crystal & functional & remark & barrier height Φ$_{Bn}$ [eV] \\
\hline
ML SnS/Bi(01$\bar{1}$2) interface & ML-r2SCAN+rVV10 with HSE06 band edges & this method failed a lab check & 1.01 \\
monolayer PtS2 on Mg(10-10) & ML-r2SCAN+rVV10 with HSE06 band edges & this method failed a lab check & 1.13 \\
monolayer Bi2Te3 on Ru(10-11) & ML-r2SCAN+rVV10 with HSE06 band edges & this method failed a lab check & -0.60 \\
monolayer MoTe2 on Rh(111) & ML-r2SCAN+rVV10 with HSE06 band edges & this method failed a lab check & 0.81 \\
monolayer GaTe on Pb(111) & ML-r2SCAN+rVV10 with HSE06 band edges & this method failed a lab check & 0.44 \\
ML arsenene/Cu(110) interface & ML-r2SCAN+rVV10 with HSE06 band edges & this method failed a lab check & 0.64 \\
ML MoTe$_2$/Mo(110) interface & ML-r2SCAN+rVV10 with HSE06 band edges & this method failed a lab check & 0.65 \\
ML PtSe$_2$/Cr(100) interface & ML-r2SCAN+rVV10 with HSE06 band edges & this method failed a lab check & 1.59 \\
monolayer GeSe on Sn(101) & ML-r2SCAN+rVV10 with HSE06 band edges & this method failed a lab check & 0.93 \\
ML WS$_2$/NbSe$_2$ interface & ML-r2SCAN+rVV10 with HSE06 band edges & this method failed a lab check & 1.75 \\
ML GeS/TiN(110) interface & ML-r2SCAN+rVV10 with HSE06 band edges & this method failed a lab check & 1.23 \\
monolayer PtS2 on VTe2 & ML-r2SCAN+rVV10 with HSE06 band edges & this method failed a lab check & 0.74 \\
ML BiOCl/Au(100) interface & ML-r2SCAN+rVV10 with HSE06 band edges & this method failed a lab check & 0.00 \\
ML BiOCl/Rh(110) interface & ML-r2SCAN+rVV10 with HSE06 band edges & this method failed a lab check & -0.22 \\
monolayer antimonene on Ti(0001) & ML-r2SCAN+rVV10 with HSE06 band edges & this method failed a lab check & 0.84 \\
ML WSe$_2$/NiSi$_2$(110) interface & ML-r2SCAN+rVV10 with HSE06 band edges & this method failed a lab check & 1.22 \\
ML GaTe/TiS$_2$ interface & ML-r2SCAN+rVV10 with HSE06 band edges & this method failed a lab check & 1.81 \\
ML TiS$_3$/ZrSiSe interface & ML-r2SCAN+rVV10 with HSE06 band edges & this method failed a lab check & 0.35 \\
monolayer SnSe2 on TiS2 & ML-r2SCAN+rVV10 with HSE06 band edges & this method failed a lab check & 0.75 \\
monolayer α-In2Se3 (tetrahedral In down) on Ni(111) & ML-r2SCAN+rVV10 with HSE06 band edges & this method failed a lab check & 0.25 \\
monolayer GaTe on VN(100) & ML-r2SCAN+rVV10 with HSE06 band edges & this method failed a lab check & 0.41 \\
ML GeSe/Ta$_2$Se interface & ML-r2SCAN+rVV10 with HSE06 band edges & this method failed a lab check & 0.68 \\
ML α-In$_2$Se$_3$ (tetrahedral In down)/WSi$_2$(110) interface & ML-r2SCAN+rVV10 with HSE06 band edges & this method failed a lab check & 0.15 \\
ML SnS$_2$/PtTe interface & ML-r2SCAN+rVV10 with HSE06 band edges & this method failed a lab check & 0.26 \\
ML BiOBr/Sb(0001) interface & ML-r2SCAN+rVV10 with HSE06 band edges & this method failed a lab check & -0.19 \\
monolayer MoS2 on Hf(0001) & ML-r2SCAN+rVV10 with HSE06 band edges & this method failed a lab check & 0.88 \\
monolayer GaSe on Fe(110) & ML-r2SCAN+rVV10 with HSE06 band edges & this method failed a lab check & 0.85 \\
ML MoS$_2$/TaS$_2$ interface & ML-r2SCAN+rVV10 with HSE06 band edges & this method failed a lab check & 1.71 \\
ML BiOBr/CuZn(110) interface & ML-r2SCAN+rVV10 with HSE06 band edges & this method failed a lab check & -0.25 \\
ML GaTe/NiTe$_2$ interface & ML-r2SCAN+rVV10 with HSE06 band edges & this method failed a lab check & 0.92 \\
monolayer GaS on Ti(10-11) & ML-r2SCAN+rVV10 with HSE06 band edges & this method failed a lab check & 1.70 \\
ML PdSe$_2$/Ru(0001) interface & ML-r2SCAN+rVV10 with HSE06 band edges & this method failed a lab check & 1.07 \\